Output of a DFT surrogate for materials that may not exist (not calculations):

compound	symmetry	system	functional	remark	result
Ca3Al3NbGe2O14	P321	O vacancy, in the growth that favours it most	ML-r2SCAN with HSE06 band edges	further charges may be stable	formation energy for EF in the middle of the band gap 0.79 eV
SrCa2O3	P-3m1	Na_i defect	an ML model of the study of a defect (r2SCAN, against HSE06's band edges)	further charges may be stable	defect formation energy (DFE) with EF at the center of the band gap, under defect-favoring growth conditions 1.97 eV
In35Sn7B6Te7As21Se	P-1	Si_i defect	an ML model of the study of a defect (r2SCAN+rVV10, against HSE06's band edges)	further charges may be stable	defect formation energy (DFE) with EF at the center of the band gap, under defect-favoring growth conditions 2.23 eV
Cu3PSe4	I-42m	N on Se's site, in the growth that favours it most	ML-r2SCAN with HSE06 band edges	further charges may be stable	formation energy for EF in the middle of the band gap 1.97 eV
ordered inverse spinel Mg2TiO4	-	Al_Mg defect, in the growth that favours it most	ML-r2SCAN with HSE06 band edges	further charges may be stable	formation energy for EF in the middle of the band gap -1.43 eV
Ba4SiBr4	P2_1/c	Si_i defect, in the growth that favours it most	ML-r2SCAN with HSE06 band edges	further charges may be stable	formation energy for EF in the middle of the band gap 1.39 eV
BaSnF6	R-3	interstitial Li, in the growth that favours it most	ML-r2SCAN with HSE06 band edges	further charges may be stable	formation energy for EF in the middle of the band gap -0.85 eV
Zn3In2Se6	R3	U_In defect, in the growth that favours it most	ML-r2SCAN+rVV10 with HSE06 band edges	further charges may be stable	formation energy for EF in the middle of the band gap 1.29 eV
BaY2Hf4Te12	C2/m	Cl_Te defect, in the growth that favours it most	ML-r2SCAN with HSE06 band edges	further charges may be stable	formation energy for EF in the middle of the band gap 0.25 eV
Sr2CaZn3Se6	I4/m	Pm_Ca defect, in the growth that favours it most	ML-r2SCAN+rVV10 with HSE06 band edges	further charges may be stable	formation energy for EF in the middle of the band gap -0.20 eV
CuSbSe2	Pnma	Mg_Cu defect, in the growth that favours it most	ML-r2SCAN+rVV10 with HSE06 band edges	further charges may be stable	formation energy for EF in the middle of the band gap 0.73 eV
MgZn2P2	Pnma	V_P defect, in the growth that favours it most	ML-r2SCAN with HSE06 band edges	further charges may be stable	formation energy for EF in the middle of the band gap 1.91 eV
Ag2SnGeS4	Pmn21	Co on Sn's site, in the growth that favours it most	ML-r2SCAN with HSE06 band edges	further charges may be stable	formation energy for EF in the middle of the band gap 1.02 eV
MgSe2	Pa-3	N on Se's site, in the growth that favours it most	ML-r2SCAN with HSE06 band edges	further charges may be stable	formation energy for EF in the middle of the band gap 3.23 eV
Cd4TeSe2S	I-42m	Br_Te defect, in the growth that favours it most	ML-r2SCAN with HSE06 band edges	further charges may be stable	formation energy for EF in the middle of the band gap -0.31 eV
Y6TeO12	R-3	N on Te's site, in the growth that favours it most	ML-r2SCAN with HSE06 band edges	further charges may be stable	formation energy for EF in the middle of the band gap 5.91 eV